Estimated by a model fitted to DFT

Within estimated HSE06, the nearest-neighbour configuration of Ta at a site normally held by Hf and one Sb atom in place of a host Hf atom in Hf0.5Zr0.5O2 in hafnia's polar orthorhombic form, with Hf and Zr in alternate (001) planes (remark: shallow levels aren't counted) is found to have a CBM-referenced depth of ε(-2/-4) of 0.36 eV.
Within surrogate HSE06, a single Y atom replacing Ga with the V_O defect as its nearest neighbour in beta-Ga2O3 (C2/m) (remark: shallow levels aren't counted) is found to have a E_C − ε(+2/0) of 1.31 eV.
Within estimated HSE06, Li on Hf's site next to Y on Hf's site in polar orthorhombic HfO2 (Pca21) (remark: shallow levels aren't counted) is found to have a transition level below conduction band (-2/-4) of 4.07 eV.
The Be_Si-H_i pair in β-Si3N4 was studied in ML-HSE06 (remark: shallow levels aren't counted), where its charge transition level (-1/-3) below the conduction band minimum equals 0.75 eV.
Within ML-predicted HSE06, a Li atom occupying a B site paired with a C atom at an interstitial site in bulk hexagonal BN (remark: shallow levels aren't counted) is found to have a depth of the 0/-1 level below the CBM of 2.79 eV.
Within estimated HSE06, Pd occupying one Si site paired with a single Fe interstitial at nearest-neighbour distance in diamond cubic Si (Fd-3m) (remark: shallow levels aren't counted) is found to have a +1/0 thermodynamic level below the CBM of 0.68 eV.
Within ML-HSE06, a W_Zr substitution beside carbon substituting for zirconium in monoclinic ZrO2 (remark: shallow levels aren't counted) is found to have a ε(+1/0) measured down from the conduction band edge of 1.54 eV.
Within estimated HSE06, a complex of C in place of one O atom and La substituting for Zr in ZrSiO4 (I41/amd) (remark: shallow levels aren't counted) is found to have a transition level below conduction band (+5/+3) of 4.46 eV.
F at an O site beside a C atom occupying an Al site in theta-Al2O3 was studied in ML-estimated HSE06 (remark: shallow levels aren't counted), where its -2/-3 level below the conduction band minimum equals 0.45 eV.
Fe on Y's site next to S on O's site in cubic Y2O3 was studied in ML-estimated HSE06 (remark: shallow levels aren't counted), where its charge transition level (0/-1) below the conduction band minimum equals 2.53 eV.
Oxygen at a nitrogen site next to an extra, interstitial gallium atom in wurtzite GaN was studied in ML-predicted HSE06 (remark: shallow levels aren't counted), where its energy of the +1/0 transition below the conduction band bottom equals 0.42 eV.
Within surrogate HSE06, Be substituting for C next to substitutional P on the Si sublattice in 4H-SiC (P63mc) (remark: shallow levels aren't counted) is found to have a distance of the 0/-1 level below the conduction band of 2.07 eV.